A fitted model's guesses for possibly hypothetical materials

ZnSc2O4 (Fd-3m) was studied in ML-r²SCAN, where its electronic permittivity by r2SCAN equals 4.16. Sr2Sb2O2Se3 (C2/m) was studied in ML-HSE06, where its electronic permittivity equals 9.6. Mg2P3Cl (C2/c) was studied in ML-r²SCAN, where its electronic permittivity equals 5.98. Within ML-r²SCAN, Sr3Ca2Mg10Cr5N20 (Pmn21) is found to have an electronic permittivity of 5.68. PTaO4 (Pnna) was studied in ML-HSE06, where its electronic permittivity equals 4.02. Within ML-HSE06, Cs3AlO3 (C2/m) is found to have an electronic permittivity of 2.98. Within ML-r²SCAN, Ca2NdNbO6 (P21/c) is found to have an electronic permittivity by r2SCAN of 4.34. Ca2WTeO8 (P2) was studied in ML-HSE06, where its electronic permittivity equals 3.49. ReTcS2O13 (Pba2) was studied in ML-r²SCAN, where its electronic permittivity by r2SCAN equals 3.18. Within ML-r²SCAN and HSE06, AcNbO4 (P2/c) is found to have an electronic permittivity of 4.12. Within ML-HSE06, RaCu(CO3)F2 (Pbcm) is found to have an electronic permittivity of 2.85. Within ML-HSE06+D3, Ac3Ga5O12 (Ia-3d) is found to have an electronic permittivity of 3.72. Dy2SiO4(CN2) (P-1) was studied in ML-r²SCAN, where its electronic permittivity equals 3.64. ScNbO4 (P2/c) was studied in ML-r²SCAN, where its electronic permittivity by r2SCAN equals 4.94. Within ML-HSE06, MnCoF5 (C2/c) is found to have an electronic permittivity of 2.61. Within ML-HSE06, FeSbTe (P21/c) is found to have an electronic permittivity of 20.7. Ba2Zn2O2SeS (P3m1) was studied in ML-r²SCAN, where its electronic permittivity equals 4.70. Cd2SiO4 (Pnma) was studied in ML-HSE06, where its electronic permittivity equals 3.28. Within ML-r²SCAN+U and HSE06, Na2CuSiO4 (P42/m) is found to have an electronic permittivity of 2.75. SrAgW2O8 (P-1) was studied in ML-r²SCAN, where its electronic permittivity by r2SCAN equals 5.99. Na3LaTi2Ta2O12 (Pn-3) was studied in ML-HSE06, where its electronic permittivity equals 4.86. LiMnF4·H2O (Pnma) was studied in ML-HSE06, where its electronic permittivity equals 2.31. Within ML-r²SCAN, Ba7Ti2P4O21 (R-3m) is found to have an electronic permittivity of 3.56. CH3FeNa3O7P2 (P21/m) was studied in ML-r²SCAN+rVV10 and HSE06, where its electronic permittivity equals 2.50.